ML-r²SCAN gives Ni54La46 glass (remark: a learned potential made the glass; the modulus is about 15% above a fully relaxed glass's) an elastic modulus of 39.2 GPa.
ML-r²SCAN+rVV10 gives amorphous Ge49Se36As15 (remark: a learned potential made the glass) an elastic modulus of 36.5 GPa.
ML-r²SCAN+rVV10 predicts that amorphous W83H17 (2.738 g/cc) (remark: a learned potential made the glass) has an elastic modulus of 335 GPa.
ML-r²SCAN+rVV10 predicts that amorphous Al0.54Si0.46O1.3N0.29 (remark: a learned potential made the glass) has an elastic modulus of 134 GPa.
ML-r²SCAN+rVV10 gives amorphous Y39Al36Ti25 oxide (remark: a learned potential made the glass) an elastic modulus of 124 GPa.
ML-r²SCAN+rVV10 predicts that amorphous Ta2O5-GeO2 (molar ratio 78.6:21.4) (remark: a learned potential made the glass) has an elastic modulus of 89 GPa.
ML-r²SCAN+rVV10 gives amorphous TiO2-B2O3 (molar ratio 88.9:11.1) (remark: a learned potential made the glass) an elastic modulus of 109 GPa.
ML-r²SCAN+rVV10 predicts that amorphous Se55As21Zn17Ag7 (remark: a learned potential made the glass) has an elastic modulus of 25.7 GPa.